According to ML-r2SCAN, amorphous B$_{0.48}$In$_{0.39}$Al$_{0.13}$O$_{1.5}$ (remark: a learned potential made the glass) has a static k value of 9.3. At the ML-r2SCAN+rVV10 level, Br$_{2}$Cl$_{4}$GaLiTh in Fmm2, no. 42 shows a formation energy from the elements of -1.88 eV atom⁻¹. According to ML-r2SCAN, an isolated Sc impurity in columbium in Im-3m, no. 229 has a solution energy E$_{sol}$ (elemental solute reference) of 0.56 eV. At the ML-r2SCAN with HSE06 band edges level, Zr3In on Si(110) (remark: this method failed a lab check) shows a Schottky barrier to the conduction band of 0.30 eV. According to ML-r2SCAN, the (221) surface of Ba3AlO in Pm-3m has a work function Φ of 2.26 eV. At the ML-r2SCAN+rVV10 level, amorphous silicon strontium boron aluminum oxynitride (Sr/(Si+Sr+B+Al) = 0.19, B/(Si+Sr+B+Al) = 0.14, Al/(Si+Sr+B+Al) = 0.13, N/(N+O) = 0.46) (remark: a learned potential made the glass) shows an E of 104 GPa. According to ML-r2SCAN, the lead tin sulfide Pb$_{3}$SnS$_{4}$ in P4/mmm, no. 123 has a modulus of rigidity of 29.9 GPa. According to ML-r2SCAN with HSE06's shift, amorphous hafnium scandium aluminum oxynitride (Sc/(Hf+Sc+Al) = 0.27, Al/(Hf+Sc+Al) = 0.05, N/(N+O) = 0.5) (remark: a learned potential made the glass; this method failed a lab check) has a predicted Tauc band gap of 3.26 eV. At the ML-r2SCAN+rVV10 level, Ag$_{4}$Mg$_{2}$Se$_{4}$Sn$_{2}$Te$_{5}$Ti in Immm, no. 71 shows a modulus of rigidity of 19.7 GPa. According to ML-r2SCAN, the Ca-Sn-Pd-Rh compound CaSnPd$_{3}$Rh$_{6}$ in P4/mmm, no. 123 has a formation energy from the elements of -0.19 eV atom⁻¹. According to ML-r2SCAN, the Sr-Ca-Zn compound Sr$_{2}$CaZn$_{9}$ in Pnma, no. 62 has a predicted band gap of 0.00 eV. According to ML-r2SCAN, the sodium lithium actinium arsenide NaLi$_{2}$AcAs$_{2}$ in P-3m1, no. 164 has an optical dielectric constant of 9.1.